These calculated values have been blurred a little, so none is exact.

For the electron barrier height of AlAs(001) with a Zr$_2$Si overlayer (remark: this method failed its lab check), approximate r2SCAN with HSE06 band edges yields about 0.62 eV.
The approximate r2SCAN with HSE06 band edges value of the electron barrier height for α-FeSi2 on Si(001), with segregated B (remark: this method failed its lab check) is 0.94 eV.
Using approximate r2SCAN+rVV10 with HSE06 band edges, we find that the electron barrier height for Au(111) bonded to HfSiO$_4$(100) is about 2.80 eV.
We report the approximate r2SCAN+rVV10 with HSE06 band edges electron barrier height for Ba(110) on La2O3(0001) (A-type sesquioxide structure) as about 0.99 eV.
According to approximate r2SCAN+rVV10 with HSE06 band edges, the electron barrier height for a NiGe(001) (Pnma)/Al$_2$O$_3$(01$\bar{1}$2) (R$\bar{3}$c) Schottky contact (remark: this method failed a lab check: a barrier's change between two metals on one substrate) equals about 4.1 eV.
In the case of c-BN(001) with a VPd$_2$ overlayer (remark: this method failed its lab check), the electron barrier height from approximate r2SCAN with HSE06 band edges is about 3.51 eV.
The electron barrier height obtained with approximate r2SCAN+rVV10 with HSE06 band edges for R-3m Bi(01-12) on I41/a CaZnF4(101) (remark: this method failed a lab check: a barrier's change between two metals on one substrate) is about 2.6 eV.
If approximate r2SCAN with hybrid band edges is used for amorphous La0.9Zn0.1O1.45 on Ga2AsP (remark: a learned potential made the glass; this method failed its lab check), the resulting ΔE$_c$ (insulator minus the semiconductor) is 1.29 eV.
According to approximate r2SCAN+rVV10 with HSE06 band edges, the electron barrier height for Imm2 Cu2SnTe3(010) on F-43m SiC(110) (remark: this method failed a lab check: a barrier's change between two metals on one substrate) equals -0.11 eV.
Based on approximate r2SCAN with HSE06 band edges, the electron barrier height for Ge(001) with a TaNi$_2$Ga overlayer (remark: this method failed its lab check) is estimated at 0.34 eV.
For Au(111) bonded to anatase-type TiO$_2$(101), approximate r2SCAN+rVV10 with HSE06 band edges gives the electron barrier height as about 0.41 eV.
For Ca2In on InAlAs2(001) (remark: this method failed its lab check), the electron barrier height at the approximate r2SCAN with HSE06 band edges level of theory is about -0.27 eV.
